Within ML-r2SCAN with HSE06 band edges, Tm substituting for Bi (TmBi) in NaBiS2 (sodium bismuth sulfide) in Fdd2 (remark: further charges may be stable; 4f levels left out) is found to have a donor level (+1/0) above Ev of 0.05 eV.